Crystal & Symmetry & System & Method & Remark & Result \\
\hline
β-Al1.25In0.5Ga0.25O3/β-Al0.75In0.5Ga0.75O3 on β-Al0.75In0.5Ga0.75O3(010) & - & - & an ML model of a dielectric-dependent hybrid + spin-orbit coupling & this method failed a lab check & CBM of the second layer relative to the first layer -0.41 eV \\
monoclinic SrMoO$_{4}$(40$\bar{1}$) surface & C2/m, no. 12 & - & ML-r²SCAN & - & surface energy per unit area 0.33 J m⁻² \\
TbNi₄P₂ & P4₂/mnm & - & ML-r²SCAN & - & bulk elastic modulus 183 GPa \\
orthorhombic La$_{2}$PtS$_{3}$ & Cmcm, no. 63 & - & ML-r²SCAN & - & shear modulus μ 26.4 GPa \\
WTe$_{2}$(0001) (P6$_{3}$/mmc) with a ZnO(11$\bar{2}$0) (P6$_{3}$mc) overlayer & - & - & ML-r²SCAN+rVV10 with HSE06 band edges & - & VBM of the film relative to the substrate -1.54 eV \\
rhombohedral LaBiSe$_{3}$ & R$\bar{3}$, no. 148 & - & ML-r²SCAN & - & CBM effective mass 0.75 mₑ \\
amorphous tellurium tin titanium oxide (Sn/(Te+Sn+Ti) = 0.27, Ti/(Te+Sn+Ti) = 0.06) & - & - & ML-r²SCAN with HSE06's shift & a learned potential made the glass; this method failed a lab check & estimated optical band gap (Tauc) 3.54 eV \\
Al0.125Ga0.875N/ZnO on In0.1Ga0.9N(0001) & - & - & ML-HSE06 + spin-orbit coupling & this method failed a lab check & VBM of the first layer relative to the second layer -0.11 eV \\
a-SiTaSrLaO$_{x}$ (Si:Ta:Sr:La = 41:23:19:17) & - & - & an ML model of a learned potential & - & mass density (ρ) 4.85 g cm⁻³ \\
Ca5Al2Si2N8 & Pbcn & - & ML-HSE & - & estimated bandgap 3.99 eV \\
a-Sn–Sb–Te (4 at.% Sn, 33 at.% Sb and 63 at.% Te) & - & - & ML-r²SCAN+rVV10 & a learned potential made the glass & mass density (ρ) 5.89 g cm⁻³ \\
orthorhombic TiNb$_{3}$Pt$_{2}$N$_{2}$ & Immm, no. 71 & - & ML-r²SCAN & - & plasma frequency 4.13 eV \\
monoclinic C$_{3}$H$_{4}$Cl$_{2}$F$_{4}$O$_{4}$ & Cc, no. 9 & - & ML-r²SCAN+rVV10 & - & hole effective mass 14.6 mₑ \\
PtIn$_{2}$ contact to Ga$_{2}$AsP(001) & - & - & ML-r²SCAN with HSE06 band edges & this method failed a lab check & electron barrier height 1.26 eV \\
monoclinic Cu$_{15}$Sb$_{8}$W$_{5}$S$_{12}$ & Cm, no. 8 & Fe dopant on a Cu site, in the growth regime where the defect forms most readily & ML-r²SCAN with HSE06 band edges & further charges may be stable & formation energy ΔE$_{f}$ with the Fermi level at the center of the bandgap 0.89 eV \\
orthorhombic Y$_{2}$Te$_{3}$ & Fddd, no. 70 & - & ML-r²SCAN+rVV10 & - & shear modulus μ 23.4 GPa \\
a-GeMgTaAlO$_{x}$ (Ge:Mg:Ta:Al = 48:40:7:5) & - & - & an ML model of a learned potential & - & mass density (ρ) 3.87 g cm⁻³ \\
Nb$_{2}$O$_{5}$(110) with a Pt$_{3}$Sn(111) overlayer & - & - & ML-r²SCAN+rVV10 with HSE06 band edges & - & electron barrier height 1.55 eV \\
trigonal Sc$_{4}$TiMn$_{2}$SbC$_{4}$ & P$\bar{3}$m1, no. 164 & - & ML-r²SCAN & - & estimated bandgap 0.00 eV \\
orthorhombic AgGaS$_{2}$ & Pmmm, no. 47 & - & ML-r²SCAN & - & plasma frequency 1.55 eV \\
amorphous Sc64Si36 oxide & - & - & ML-r²SCAN & a learned potential made the glass & estimated E$_{g}$ including tail states 4.26 eV \\
amorphous Ge21Te56Se23 & - & - & ML-HSE & a learned potential made the glass & estimated bandgap without tail states 1.50 eV \\
tetragonal SrBeF$_{4}$ & I4$_{1}$/a, no. 88 & F vacancy & ML-DD-RSH-CAM & further charges may be stable & charge-state transition level (0/1-) referenced to the VBM 9.34 eV \\
monoclinic AuGeAs & C2, no. 5 & O dopant on an As site & ML-r²SCAN with HSE06 band edges & further charges may be stable & charge-state transition level (1+/0) referenced to the VBM 0.37 eV \\
monoclinic CaZnO$_{2}$ & Cm, no. 8 & Er dopant on a Ca site & ML-HSE & further charges may be stable; 4f levels left out & charge-state transition level (0/1-) referenced to the VBM 3.73 eV \\
Al0.125Ga0.875As0.625Sb0.375/In0.5625Ga0.4375As0.8125Sb0.1875 on AlP(001) & - & - & ML-HSE06 + spin-orbit coupling & this method failed a lab check & VBM of the first layer relative to the second layer 0.00 eV \\
triclinic CsRb$_{2}$Cl$_{3}$ & P$\bar{1}$, no. 2 & - & ML-r²SCAN+rVV10 & - & CBM effective mass 0.44 mₑ \\
Ge/amorphous P$_{0.9}$Al$_{0.1}$O$_{2.4}$ interface & - & - & ML-r²SCAN with hybrid band edges & a learned potential made the glass; this method failed a lab check & conduction band offset (insulator relative to the semiconductor) 4.65 eV \\
a-ZrLaBaSiO$_{x}$ (Zr:La:Ba:Si = 52:27:11:10) & - & - & ML-r²SCAN with HSE06's shift & a learned potential made the glass; this method failed a lab check & estimated optical band gap (Tauc) 5.31 eV \\
orthorhombic Sr$_{3}$YC$_{7}$O$_{5}$(010) surface & Pccm, no. 49 & - & ML-r²SCAN+rVV10 & - & surface energy per unit area 0.77 J m⁻² \\
MgW2O7 & P21/m & - & ML-r²SCAN & - & ΔE$_{f}$ -2.43 eV/atom \\
InAs/In$_{0.875}$Al$_{0.125}$As$_{0.75}$P$_{0.25}$ heterostructure, pseudomorphic on In$_{0.375}$Al$_{0.625}$As(001) & - & - & ML-HSE06 + spin-orbit coupling & this method failed a lab check & VBM of the first layer relative to the second layer 0.24 eV \\